Surrogate-model predictions

| Crystal | System | Functional | Remark | Transition level above valence band (+1/0) [eV] |
|---|---|---|---|---|
| crystalline InGaZnO4, with Ga and Zn ordered in rows | Ge on Zn's site next to Na on In's site | estimated HSE06 | shallow levels aren't counted | 0.39 |